Neural-network predictions (not simulated directly).

1. Sr2YBiF10 in P21: ML-HSE clamped-ion polarisability 15.5 Å³ per formula unit